A fitted model's guesses for possibly hypothetical materials

With ML-r2SCAN+rVV10 shifted to the HSE06 gap, we obtain for C11H9FN2O5 (P-1, no. 2) an onset of direct absorption at 10 per μm of 4.20 eV. With ML-r2SCAN shifted to the HSE06 gap, we obtain for LaMg2NbN4 (Pmn2_1, no. 31) an onset of direct absorption at 10 per μm of 4.19 eV. Calculations on Na3YBi2S6 (C2/m, no. 12) with ML-r2SCAN shifted to the HSE06 gap yield an onset of direct absorption at 10 per μm of 3.42 eV. With ML-r2SCAN shifted to the HSE06 gap + spin-orbit coupling, we obtain for KHoPo2 (R-3m) an onset of direct absorption at 10 per μm of 2.01 eV.